# ML estimates for possibly hypothetical materials (not first-principles results)

Formula, Space group, Case, Theory, Remark, Result
SmTiN2, Pmmn, (111) surface, ML-r²SCAN, -, work function 2.89 eV
Tm/ZnO(101̄0) Schottky contact, -, -, ML-r²SCAN, -, specific interface energy γ_i -7.10 J m-2
"GaAs/Ga₀.₆₂₅In₀.₃₇₅P, pseudomorphic on In₀.₇₇Ga₀.₂₃P(001)", -, -, ML-HSE06 + SOC, this method failed a lab check, E_c(In₀.₃₇₅Ga₀.₆₂₅P) - E_c(GaAs) 0.28 eV
monoclinic Rb₂CdIn₃PS₅, C2/c, -, ML-HSE, -, estimated energy band gap 2.49 eV
hexagonal TaRhTl, P6̄2m, -, ML-r²SCAN, -, estimated energy band gap 0.00 eV
rhombohedral GeIn₂SnBr₆, R3, -, ML-r2SCAN+rVV10, -, conduction-band effective mass 0.88 m₀
amorphous Y52Si45Ta3 oxide, -, -, ML-r²SCAN, a learned potential made the glass, formation energy per atom -3.40 eV per atom
orthorhombic CoPd(111) surface, Cmcm, -, ML-RPBE, -, adsorption energy of atomic oxygen at the GGA-RPBE level 0.31 eV
GaCr3S5, Cm, -, ML-r²SCAN, -, formation enthalpy -0.91 eV per atom
amorphous Si/Al-doped Bi₂O₃ (14 cation % Si and 9 cation % Al), -, -, ML-r2SCAN+rVV10, a learned potential made the glass, formation energy per atom -1.75 eV per atom
CaInHf2N4, P2/m, -, ML-r²SCAN, -, formation enthalpy -1.35 eV per atom
tetragonal ordered Cd₀.₈Zn₀.₂Te, I4̄, -, ML-r2SCAN and r2SCAN+rVV10, -, low-frequency dielectric constant 10.5